Machine-learning estimates, not calculations

When the rhombohedral RbHoS₂ (0001)/tetragonal K₂PtCl₄ (001) interface is calculated with ML-predicted r²SCAN+rVV10, the ideal work of separation is 0.67 J m-2.

We ran ML-predicted r²SCAN+rVV10 on Fm-3m HfB12(100) on Pm-3m AuZn(110) and found that its ideal work of separation is 2.2 J m-2.

When the monoclinic PbTi₃O₇ (001)/rhombohedral RbNdO₂ (0001) interface is calculated with ML-predicted r²SCAN+rVV10, the ideal work of separation is 1 J m-2.

We ran ML-predicted r²SCAN+rVV10 on Pm-3m RuAl(100) on P42/n Hf3Ge(100) and found that its ideal work of separation is 5.9 J m-2.

We ran ML-predicted r²SCAN+rVV10 on the cubic TaN (100)/body-centered tetragonal In (110) interface and found that its ideal work of separation is 1.23 J m-2.

When the orthorhombic SrNbO₃ (010)/tetragonal TiAlN₂ (001) [rock salt (100)] interface is calculated with ML-predicted r²SCAN+rVV10, the ideal work of separation is 3.97 J m-2.

We ran ML-predicted r²SCAN+rVV10 on the tetragonal Ti₅Se₄ (100)/cubic BaF₂ (110) interface (remark: this method failed a lab check: work of separation) and found that its ideal work of separation is 0.35 J m-2.

We ran ML-predicted r²SCAN+rVV10 on I41/a CaZnF4(001) on Pcca BiGaO3(001) and found that its ideal work of separation is 1.14 J m-2.

We ran ML-predicted r²SCAN+rVV10 on the spinel ZnAl₂S₄ (111)/trigonal BiPO₄ (0001) interface and found that its ideal work of separation is 1.5 J m-2.

We ran ML-predicted r²SCAN+rVV10 on the cubic Ir (111)/L12 ThRh₃ (110) interface and found that its ideal work of separation is 4.41 J m-2.

When K(110) on S-ended Ti2SC(0001) (211 MAX structure) is calculated with ML-predicted r²SCAN+rVV10 (remark: this method has passed no lab check, and failed one on pairs that react), the ideal work of separation is 1.47 J m-2.

When the tetragonal WSi₂ (101)/hexagonal Dy (0001) interface is calculated with ML-predicted r²SCAN+rVV10, the ideal work of separation is 3.67 J m-2.